Surrogate-model predictions

At the surrogate HSE level, a sodium atom occupying a gallium lattice site complexed with a tellurium atom occupying a nitrogen lattice site in α-GaN shows a binding energy E_b (isolated defects minus complex) for Na_{Ga}^{+} + Te_{N}^{2+} -> (Na_{Ga}-Te_{N})^{3+} of 3.32 eV.
According to ML-HSE, a substitutional silicon dopant complexed with an interstitial nitrogen atom in cubic diamond (C) has a binding energy E_b (isolated defects minus complex) for Si_{C}^{0} + N_{i}^{-} -> (Si_{C}-N_{i})^{-} of 0.51 eV.
At the ML-HSE level, a vacancy of O next to interstitial Ni in theta-Al2O3 in C2/m shows a binding energy E_b (isolated defects minus complex) for v_{O}^{0} + Ni_{i}^{0} -> (v_{O}-Ni_{i})^{0} of 0.91 eV.
According to estimated HSE, a fluorine atom occupying an oxygen lattice site complexed with an interstitial lithium atom in β-Ga2O3 has a binding energy E_b (isolated defects minus complex) for F_{O}^{+} + Li_{i}^{+} -> (F_{O}-Li_{i})^{2+} of -0.39 eV.